At the ML-r2SCAN level, the interface between Zr5Si3 and BAs(001) shows an energy per unit interface area of 0.6 J m⁻².
According to ML-r2SCAN, the interface between LaRu2 and ZnS(001) has an energy per unit interface area of -1.9 J m⁻².
According to ML-r2SCAN, the interface between RhO2 and CdSe(000-1) has an energy per unit interface area of -0.1 J m⁻².
At the ML-r2SCAN level, the interface between Ti2Ga and β-Ga2O3(001) shows an energy per unit interface area of -1.1 J m⁻².
According to ML-r2SCAN, the interface between Pd3Sn and Si(111) has an energy per unit interface area of -0.1 J m⁻².
At the ML-r2SCAN level, PtGe2 on CdTe(001) shows an energy per unit interface area of 0.7 J m⁻².
At the ML-r2SCAN level, Nb2AlC on SiGe(001) shows an energy per unit interface area of 0.6 J m⁻².
According to ML-r2SCAN, the interface between ScRh3 and InAlAs2(110) has an energy per unit interface area of 0.0 J m⁻².